Estimates, from a fitted model

For each compound: ML-estimated highest phonon frequency [cm-1]; ML-estimated volume per atom V₀ [Å^3]; ML-estimated melting point [kelvins]
VHg6Si4Te14 is 440 30.9 759
BiI2Sc2 is 250 30.9 1356
SeGaBi0.93Nd0.07PbO6 is 810 15.26 1092
K2Os2SeS7 is 470 24.0 922
CsSe3 is 260 34.4 650
Rb2La2Si3O10 is 1000 15.60 1622
SrGeSb2S2O4 is 680 18.76 1118
Sr2In2Se5 is 250 28.8 1264
Na2Mg2InSb3 is 240 28.7 983
lutetium tribromide (LuBr3) is 210 33.2 1227
CBrClF2 is 1300 21.8 198
CoPH6BrO5 is 3100 10.84 588
Li2N2 is 1300 9.28 856
Rb3Ge2Br9 [P63/mmc] is 250 34.2 723
AsLa3O7 is 810 15.06 2012
Ga4C3 is 750 12.69 1389
Zn2NCl0.57Br0.43 is 630 17.45 1322
RbSi8 is 510 19.93 1253
LiBiBr4 is 250 30.2 618
RuMnP2O7 is 1200 11.68 1269
N1.9Li0.1 is 2500 15.60 164
Nd3AlO6 is 710 14.55 2321
Os2N is 540 11.65 2154
V5S2 is 460 13.12 1867